orthorhombic NbV2Si(021) surface [Cmcm]
functional: ML-RPBE
adsorption energy of OH by RPBE: -1.80 eV